Crystal, Space group, Functional, Remark, Result
AlAs1−xPx (x = 0.125)/ZnS0.6875Se0.125Te0.1875 heterostructure on a (110) Ge substrate, -, ML-HSE06+SOC, this method failed a lab check, valence-band offset (AlAs0.875P0.125 minus ZnS0.6875Se0.125Te0.1875) 0.35 eV
film of amorphous Dy0.7La0.3O1.5 on GaN, -, ML-r2SCAN with hybrid band edges, a learned potential made the glass; this method failed a lab check; 4f levels left out, conduction-band offset ΔEc (Dy0.7La0.3O1.5 relative to GaN) 1.45 eV
Ge0.32Si0.11Te0.25Se0.32 glass, -, ML-r2SCAN+D3, a learned potential made the glass, formation energy -0.09 eV atom⁻¹
TlCr4Si2P3Se15, P-1, ML-r2SCAN+rVV10, without LO-TO splitting, ω_max(Γ) 524 1/cm
Hg2RuCl6(110) slab, Pnnm, ML-r2SCAN+rVV10, -, E_vac − E_VBM 6.03 eV
Sr3CaMg8, R3m, ML-r²SCAN, -, estimated band-gap energy 0.00 eV
InP/In0.625Al0.125Ga0.25As0.0625P0.9375 heterostructure on a (001) InP substrate, -, ML-HSE06+SOC, this method failed a lab check, conduction-band offset (In0.625Al0.125Ga0.25As0.0625P0.9375 minus InP) 0.20 eV
Tm5Y11O24, P1, ML-r²SCAN, -, clamped-ion permittivity ε∞ computed with the r2SCAN functional 3.75